* KVP2S7 [#5]: ML-r²SCANh electronic permittivity 4.6